Calculated results with some random noise added

- monoclinic zirconium dioxide (P2<sub>1</sub>/c, #14), carbon–carbon defect pair (C<sub>O</sub>–C<sub>O</sub>): approximate HSE06 hybrid DFT (remark: a level of C_O–C_O may be missing) binding energy (positive if they attract) (Fermi level at mid-gap) 4.18 eV
- monoclinic hafnia, fluorine–silicon defect pair (F<sub>i</sub>–Si<sub>Hf</sub>): approximate HSE06 hybrid DFT (remark: some electrons of Si_Hf–F_i(-3) may be the host's own; Si_Hf–F_i can rearrange into a lower defect; some electrons of Si_Hf(-2) may be the host's own; F_i can rearrange into a lower defect) binding energy (positive if they attract) (Si_Hf(-2) + F_i(-1) → Si_Hf–F_i(-3)) 0.11 eV